# Approximate values from a learned model (not calculations)

- monoclinic copper(II) molybdate (space group Cm, no. 8): ML-r²SCAN+U electron effective mass 8 mₑ
- rhombohedral Cl₃InNa (space group R3, no. 146): ML-r²SCAN+rVV10 electron effective mass 1.9 mₑ
- hexagonal B₂FeMnYZr (space group P6₃/mmc, no. 194), pair of Fe_Y and Y_Fe antisite defects, charge: 0: ML-r²SCAN ΔE for site exchange of a nearby atom pair 4.0 eV
- orthorhombic CaGa₆O₁₂Sr₂ (space group Pna2₁, no. 33), pair of Sr_Ga and Ga_Sr antisite defects, charge: 0: ML-r²SCAN ΔE for site exchange of a nearby atom pair 2.8 eV